Estimated by a model fitted to DFT

We ran surrogate r2SCAN+rVV10 on a CrB-type NiB(010)/zinc-blende AlSb(111)A stack (remark: this method failed a lab check: work of separation) and found that its work of separation W_sep is 1.44 J/m^2. When a cubic BAs(110)/orthorhombic GeSe(100) stack is calculated with surrogate r2SCAN+rVV10, the work of separation W_sep is 0.86 J/m^2. We ran surrogate r2SCAN+rVV10 on a tetragonal Pd4Se(001)/tetragonal AgGaS2(101) stack (remark: this method failed a lab check: work of separation) and found that its work of separation W_sep is 1.77 J/m^2. When a tetragonal MnIr(110)/orthorhombic MoO3(100) stack is calculated with surrogate r2SCAN+rVV10 (remark: this method failed a lab check: work of separation), the work of separation W_sep is 2.08 J/m^2. When a fluorite-type NiSi2(110)/bcc W(100) stack is calculated with surrogate r2SCAN+rVV10, the work of separation W_sep is 4.47 J/m^2. We ran surrogate r2SCAN+rVV10 on an α-Ti3SiC2(0001)/cubic LuRh2(110) stack and found that its work of separation W_sep is 5.24 J/m^2. When a cubic RuAl(110)/monoclinic As2Se3(010) stack is calculated with surrogate r2SCAN+rVV10 (remark: this method failed a lab check: work of separation), the work of separation W_sep is 1.61 J/m^2. When Al(111) on Mo2B(101) (CuAl2 structure) is calculated with surrogate r2SCAN+rVV10 (remark: this method has passed no lab check, and failed one on pairs that react), the work of separation W_sep is 3.81 J/m^2. When an orthorhombic Pt2Ge3(100)/cubic NbRuSb(110) stack is calculated with surrogate r2SCAN+rVV10 (remark: this method failed a lab check: work of separation), the work of separation W_sep is 2.9 J/m^2. When P63/mmc Zr3Al3C5(0001) on Fm-3m Au(100) is calculated with surrogate r2SCAN+rVV10, the work of separation W_sep is 3.11 J/m^2. When a rutile RuO2(100)/tetragonal Pd4Se(110) stack is calculated with surrogate r2SCAN+rVV10, the work of separation W_sep is 2 J/m^2. We ran surrogate r2SCAN+rVV10 on a cubic LaSn3(111)/cubic Mo3Si(100) stack and found that its work of separation W_sep is 2.73 J/m^2. When P63mc Ru7B3(11-20) on Pm-3m TiTc(110) is calculated with surrogate r2SCAN+rVV10, the work of separation W_sep is 5.3 J/m^2. We ran surrogate r2SCAN+rVV10 on a trigonal Ta2C(0001)/cubic ScB12(111) stack and found that its work of separation W_sep is 8.16 J/m^2. We ran surrogate r2SCAN+rVV10 on an orthorhombic Ru5Si3(110)/hexagonal PbI2(0001) [4H polytype] stack (remark: this method failed a lab check: work of separation) and found that its work of separation W_sep is 0.87 J/m^2. We ran surrogate r2SCAN+rVV10 on a hexagonal Nb3Se4(10-10)/α-Pt2Si(112) stack and found that its work of separation W_sep is 1.63 J/m^2. When Fm-3m K2PdCl6(110) on P42/mnm SnO2(110) is calculated with surrogate r2SCAN+rVV10, the work of separation W_sep is 0.47 J/m^2. When an orthorhombic Ru5Si3(100)/tetragonal ZrO2(001) stack is calculated with surrogate r2SCAN+rVV10 (remark: this method failed a lab check: work of separation), the work of separation W_sep is 1.62 J/m^2. When an orthorhombic CoAsS(010)/rhombohedral NaLuS2(10-14) stack is calculated with surrogate r2SCAN+rVV10, the work of separation W_sep is 0.81 J/m^2. We ran surrogate r2SCAN+rVV10 on a trigonal Ti6O(0001)/hexagonal LaSeF(0001) stack (remark: this method failed a lab check: work of separation) and found that its work of separation W_sep is 1.47 J/m^2. We ran surrogate r2SCAN+rVV10 on Fm-3m Th(100) on Fm-3m TiN(100) and found that its work of separation W_sep is 1.96 J/m^2. When Os(0001) on LaScO3(010) (orthorhombic perovskite structure) is calculated with surrogate r2SCAN+rVV10 (remark: this method failed a lab check: a work of adhesion's change between two substrates), the work of separation W_sep is 1.47 J/m^2. When a hexagonal PtSn(10-10)/orthorhombic CoAsS(120) stack is calculated with surrogate r2SCAN+rVV10 (remark: this method failed a lab check: work of separation), the work of separation W_sep is 1.21 J/m^2. When a cubic RuAl(110)/antiperovskite Ti3InN(100) stack is calculated with surrogate r2SCAN+rVV10, the work of separation W_sep is 4.19 J/m^2. We ran surrogate r2SCAN+rVV10 on a bcc V(110)/tetragonal CuAu(110) stack and found that its work of separation W_sep is 3.81 J/m^2. We ran surrogate r2SCAN+rVV10 on a L12 NbRh3(111)/α-V3S(101) stack and found that its work of separation W_sep is 4.12 J/m^2. We ran surrogate r2SCAN+rVV10 on a hexagonal WC(10-10)/cubic SnF3(100) stack (remark: this method failed a lab check: work of separation) and found that its work of separation W_sep is 0.78 J/m^2. When Fm-3m Rh(100) on Cmcm ZrSi(010) is calculated with surrogate r2SCAN+rVV10, the work of separation W_sep is 6.21 J/m^2. When a cubic Sc3InN(110)/tetragonal SnO2(110) stack is calculated with surrogate r2SCAN+rVV10 (remark: this method failed a lab check: work of separation), the work of separation W_sep is 2.8 J/m^2. We ran surrogate r2SCAN+rVV10 on an orthorhombic Y3Ge5(001)/rock-salt TbAs(100) stack and found that its work of separation W_sep is 1.19 J/m^2. We ran surrogate r2SCAN+rVV10 on a TaN(10-10) (P-6m2)/cubic YSe(100) stack and found that its work of separation W_sep is 1.88 J/m^2. We ran surrogate r2SCAN+rVV10 on a cubic V3Si(111)/antifluorite Na2Te(111) stack (remark: this method failed a lab check: work of separation) and found that its work of separation W_sep is 0.85 J/m^2.